Surrogate-model predictions (not simulated directly).

With ML-r2SCAN and r2SCAN+rVV10, we obtain for BaMgSbBr (space group P4/nmm) an electronic permittivity of 6.16.
With ML-r2SCAN, we obtain for K4Rb4Be2CO8 (space group Fmm2) an electronic permittivity by r2SCAN of 2.57.
Calculations on Y6Zn3TeSe11 (space group C2/c) with ML-r2SCAN yield an electronic permittivity of 6.79.
Calculations on Ag2InAlSe4 (space group I-4) with ML-r2SCAN and r2SCAN+rVV10 yield an electronic permittivity of 6.96.
With ML-HSE06, we obtain for Mg3Ag4TeO8 (space group R-3m, no. 166) an electronic permittivity of 4.29.
With ML-r2SCAN, we obtain for SiBO3H (space group R3, no. 146) an electronic permittivity of 2.17.
Calculations on Nd2Se3 (space group Fddd, no. 70) with ML-r2SCAN yield an electronic permittivity of 6.49.
With ML-HSE06, we obtain for SrZnSn2I8 (space group P-1) an electronic permittivity of 4.91.